Estimated by a model fitted to DFT

hexagonal WSe2(0001) on a tetragonal OsAl2(101) substrate / surrogate r2SCAN+rVV10 / ideal work of separation (W_sep): 0.62 J/m^2
orthorhombic Co2Si(001) on a cubic Al(110) substrate / surrogate r2SCAN+rVV10 / ideal work of separation (W_sep): 3.59 J/m^2
P-3m1 Ta2C(0001) on Pm-3m CoGa(110) / surrogate r2SCAN+rVV10 / ideal work of separation (W_sep): 4.68 J/m^2
hexagonal ThNi2(0001) on a cubic YH2(111) substrate / surrogate r2SCAN+rVV10 / ideal work of separation (W_sep): 2.68 J/m^2